According to ML-r²SCAN, Pt4Ga3Ge5 [P-43m] has an interband part of Im ε(ω) at a photon energy of 0.5 eV of 70.

According to ML-r2SCAN+rVV10, Ta3Te2 [I4/mmm] has an interband part of Im ε(ω) at a photon energy of 0.5 eV of 24.7.

According to ML-r2SCAN+rVV10, Ba2AlSe4 [P2_1/m] has an interband part of Im ε(ω) at a photon energy of 0.5 eV of 0.93.

At the ML-r²SCAN level, VMn5Si2 [R-3m] shows an interband part of Im ε(ω) at a photon energy of 0.5 eV of 22.2.